* La$_{3}$Ga$_{3}$Sb$_{4}$ (I$\bar{4}$3d, no. 220), T/K = 300: ML-r²SCAN lattice contribution to thermal conductivity in the isotopically pure limit 2.39 W/(m K)